Estimates, from a fitted model

For each compound: ML-estimated band gap [eV]; ML-estimated shear modulus G [GPa]
Sr1.2Ba0.8YAg5S6: 1.92 24
Os0.3Ru0.7AsS: 1.12 110
Ga2Na4Ge2Te9: 1.04 9
KP2S4: 2.83 7.9
tetragonal Hg2Ag3Ce3Se8 [P-4, #81]: 1.32 20
Na0.2Tl1.8Te: 0.50 11
NaMgP: 1.88 26
Cu2ZnSn0.63Si0.37S4: 1.85 32
V2Ta2EuO11: 2.39 43
Yb0.3Sc0.7Cl3: 4.19 12
tetragonal CoCuCa2O3S [P4/nmm, #129]: 1.48 47
Tm3YS6: 2.35 35
Al0.84Mn0.16N: 4.66 100
V0.9BiAs0.1O4: 2.53 37
Ca0.96Sr0.04O: 6.78 78
Al2Li2GeSe6: 2.82 17